README: all listed values are machine-learned estimates of what the stated method would give and should not be cited as calculations or measurements. Some random noise has been added.

Within estimated HSE06, the binding energy (neutral pair relative to its separate neutral parts, positive if bound) for a single C interstitial and an interstitial C atom side by side in AlN (P63mc) comes to 2.72 eV.
The binding energy (neutral pair relative to its separate neutral parts, positive if bound) that estimated HSE06 assigns to the Nb_i defect paired with Bi substituting for N at nearest-neighbour distance in cubic BN is about 0.24 eV.
Result for a pair of adjacent defects in quartz-type GeO2 comprising the W_i defect and a vacant O site, estimated HSE06 level, pair binding energy (energy of the isolated neutral defects minus that of the neutral pair): about 2.05 eV.
Note that the estimated HSE06 pair binding energy (neutral charge states, negative if unbound) for GaSb (F-43m) with Ru at a site normally held by Ga sitting right next to the O_Sb substitutional defect is 0.57 eV.
Estimated HSE06 predicts the pair binding energy for the 1NN complex of a single Br atom replacing Se with an extra Ti atom between lattice sites in bulk 2H-WSe2 (remark: all defects neutral) to be 0.45 eV.
As for Na at an interstitial site trapped at a vacant Si site in SiC (P63mc) (remark: all defects neutral), the pairwise binding energy with estimated HSE06 comes out at about 6.4 eV.
For interstitial Ti and the Ru_Sr substitutional defect on neighbouring sites in tetragonal SrTiO3, the binding energy (cost of moving the two defects far apart, all species neutral) at the estimated HSE06 level of theory is about 4.70 eV.
Checked the estimated HSE06 binding energy (neutral pair relative to its separate neutral parts, positive if bound) for the Ta_W substitutional defect as a nearest neighbour of P substituting for S in bulk 2H-WS2 and got 0.26 eV.
Using estimated HSE06, we find that the neutral-state binding energy for a vacant Ga site immediately neighbouring a single As atom replacing In in crystalline InGaZnO4, with Ga and Zn ordered in rows is 4.48 eV.
In estimated HSE06, the association energy (energy released on pairing, with all species neutral) associated with a complex of the V_O defect and Cd substituting for Zr at nearest-neighbour separation in Hf0.5Zr0.5O2 in hafnia's polar orthorhombic form, with Hf and Zr in alternate (001) planes is about 6.13 eV.
For an extra vanadium atom between lattice sites paired with substitutional Ta on the Hf site at nearest-neighbour distance in polar orthorhombic HfO2, the estimated HSE06 pair binding energy (neutral charge states, negative if unbound) is 1.32 eV.
Based on estimated HSE06, the neutral-state binding energy for one Cd atom in place of a host Mg atom with the Te_O substitutional defect as its nearest neighbour in rock-salt MgO is estimated at 0.8 eV.
At the estimated HSE06 level, the neutral binding energy (referenced to the two isolated neutral defects, positive if pairing is favoured) for the first-neighbour pair formed by Si substituting for S and a single B adatom in monolayer WS2 is 3.4 eV.
For the neutral complex binding energy for H on the O sublattice adjacent to a single Ge atom replacing Cu in cuprite Cu2O, the estimated HSE06 value is 1.7 eV.
Checked the estimated HSE06 complex binding energy (sum of the two neutral formation energies minus that of the neutral pair) for interstitial Nb and the Ta_i defect in adjacent positions in the In0.5Ga0.5As, with In and Ga in alternate (001) planes (the real alloy is mostly random) lattice and got 1.4 eV.
With exchange and correlation described by estimated HSE06, the pairing energy (isolated neutral defects minus neutral pair, positive if bound) for the first-neighbour pair formed by an extra Co atom between lattice sites and the Te_O substitutional defect in ZnO (P63mc) is 0.9 eV.
